Machine-learning estimates, not calculations

- InGaZnO4(11-20) [R3m] with a SrMg2As2(10-11) [P-3m1] overlayer: surrogate r²SCAN+rVV10 work of separation 1.2 J/m²
- Fd-3m HfW2(111) on R-3m PtTe(0001): surrogate r²SCAN+rVV10 work of separation 2.8 J/m²
- Pt(110) [Fm-3m] with a SrMg(110) [Pm-3m] overlayer: surrogate r²SCAN+rVV10 work of separation 3.8 J/m²
- PrN(100) [Fm-3m] with a W(110) [Im-3m] overlayer: surrogate r²SCAN+rVV10 (remark: this method failed a lab check: work of separation) work of separation 2.5 J/m²
- Tl(0001) on BaWO4(101) (scheelite structure): surrogate r²SCAN+rVV10 (remark: this method failed a lab check: a work of adhesion's change between two substrates) work of separation 0.4 J/m²
- Pm-3m ScAl3(111) on F-43m NiMnSb(100): surrogate r²SCAN+rVV10 work of separation 2.9 J/m²
- Pm-3n V3Si(110) on P42/mnm IrO2(100): surrogate r²SCAN+rVV10 work of separation 7.2 J/m²
- Li2S(111) [Fm-3m] with a Mo3Te4(01-12) [R-3] overlayer: surrogate r²SCAN+rVV10 (remark: this method failed a lab check: work of separation) work of separation 0.3 J/m²